MgAu8Al2 [P-3m1] was studied in ML-DFT (r2SCAN), where its ε2^inter(1.5 eV) equals 21.
Within ML-r2SCAN+rVV10, BaPtBi [P63mc] is found to have an ε2^inter(1 eV) of 10.
Within ML-DFT (r2SCAN), K12Ta3Nb3Re3O13 [Fd-3m] is found to have a bare intraband plasma frequency ħω_p of 1.0 eV.
AlNbO4 [Pnc2] was studied in ML-DFT (r2SCAN), where its Fröhlich α (holes) equals 4.